Estimated by a model fitted to DFT

With ML-predicted r2SCAN+rVV10, we obtain for a film of SrZn2P2(10-11) [P-3m1] on LaCuOS(001) [P4/nmm] an interfacial work of separation of 1.57 J/m².
With ML-predicted r2SCAN+rVV10, we obtain for a film of CdSe(11-20) [P63mc] on KAuO2(011) [Pmmm] an interfacial work of separation of 0.36 J/m².
With ML-predicted r2SCAN+rVV10, we obtain for a Rh(111)/rutile-type SnO2(100) stack (remark: this method failed a lab check: a work of adhesion's change between two substrates) an interfacial work of separation of 1.68 J/m².
Calculations on a film of CaAg(010) [Cmcm] on TiAl3(001) [I4/mmm] with ML-predicted r2SCAN+rVV10 yield an interfacial work of separation of 1.86 J/m².
With ML-predicted r2SCAN+rVV10, we obtain for a film of HfO2(001) [P42/nmc] on K3OI(110) [Pm-3m] an interfacial work of separation of 0.36 J/m².
With ML-predicted r2SCAN+rVV10, we obtain for a film of TaNi2(110) [I4/mmm] on NiSb2(010) [Pnnm] an interfacial work of separation of 2.57 J/m².
With ML-predicted r2SCAN+rVV10, we obtain for a film of PtCoO2(0001) [R-3m] on WP2(021) [Cmc21] an interfacial work of separation of 4.81 J/m².
With ML-predicted r2SCAN+rVV10, we obtain for a film of Pt3Si(110) [C2/m] on TiAl(101) [P4/mmm] an interfacial work of separation of 4.59 J/m².
With ML-predicted r2SCAN+rVV10, we obtain for a film of Ti2O(01-11) [P-3m1] on Sr(10-10) [P63/mmc] an interfacial work of separation of 1.24 J/m².
Calculations on P4/mmm MnGa(001) on P42/n Zr3Si(100) with ML-predicted r2SCAN+rVV10 yield an interfacial work of separation of 3.51 J/m².
Calculations on a film of B(01-12) [R-3m] on CdAs2O6(10-10) [P-31m] with ML-predicted r2SCAN+rVV10 yield an interfacial work of separation of 5.11 J/m².
Calculations on a film of Co2MnAl(100) [Fm-3m] on MgO(100) [Fm-3m] with ML-predicted r2SCAN+rVV10 (remark: this method failed a lab check: work of separation) yield an interfacial work of separation of 1.88 J/m².
With ML-predicted r2SCAN+rVV10, we obtain for P63/m Ti3Se4(10-10) on Pm-3m ZrIr3(111) an interfacial work of separation of 2.35 J/m².
Calculations on P6/mmm ThIr5(0001) on F-43m CdTe(110) with ML-predicted r2SCAN+rVV10 (remark: this method failed a lab check: work of separation) yield an interfacial work of separation of 2.08 J/m².
With ML-predicted r2SCAN+rVV10, we obtain for a film of V3Sn(110) [Pm-3n] on Cu2O(110) [Pn-3m] (remark: this method failed a lab check: work of separation) an interfacial work of separation of 4.31 J/m².
Calculations on a film of LaMg(100) [Pm-3m] on AlInAs2(100) [P-4m2] [zincblende (110)] with ML-predicted r2SCAN+rVV10 (remark: this method failed a lab check: work of separation) yield an interfacial work of separation of 1.93 J/m².
With ML-predicted r2SCAN+rVV10, we obtain for a film of Po(100) [Pm-3m] on NaBr(100) [Fm-3m] (remark: this method failed a lab check: work of separation) an interfacial work of separation of 0.28 J/m².
With ML-predicted r2SCAN+rVV10, we obtain for a film of Ba3V2O8(01-12) [R-3m] on Li2Te(110) [Fm-3m] an interfacial work of separation of 0.65 J/m².
With ML-predicted r2SCAN+rVV10, we obtain for a film of BiSe2(10-1) [C2/m] on SnSe(100) [Pnma] an interfacial work of separation of 0.44 J/m².
Calculations on a film of TiW(110) [Fd-3m] [bcc (110)] on Rh(110) [Fm-3m] with ML-predicted r2SCAN+rVV10 yield an interfacial work of separation of 6.21 J/m².
With ML-predicted r2SCAN+rVV10, we obtain for a film of LuNbO4(110) [C2/c] on CdTe(110) [F-43m] an interfacial work of separation of 0.45 J/m².
Calculations on a Sr(001)/X1 oxyorthosilicate-type La2SiO5(−101) stack with ML-predicted r2SCAN+rVV10 (remark: this method failed a lab check: a work of adhesion's change between two substrates) yield an interfacial work of separation of 0.67 J/m².
With ML-predicted r2SCAN+rVV10, we obtain for a film of Mg2Sn(111) [Fm-3m] on Rb2TeCl6(111) [Fm-3m] an interfacial work of separation of 0.65 J/m².
With ML-predicted r2SCAN+rVV10, we obtain for a film of Co2Si(100) [Pnma] on Ag2BaSnS4(001) [I222] (remark: this method failed a lab check: work of separation) an interfacial work of separation of 2.34 J/m².